Rough figures, taken from calculations and perturbed at random

Within approximate HSE06, Zn on Si's site next to interstitial Fe in diamond cubic Si is found to have an association energy for Zn_Si(-1) + Fe_i(+1) → Zn_Si–Fe_i(0) of 1.38 eV.

The C_Si-O_C pair in 4H-SiC was studied in approximate HSE06, where its fixed-charge binding energy for C_Si(0) + O_C(+1) → C_Si–O_C(+1) equals 2.27 eV.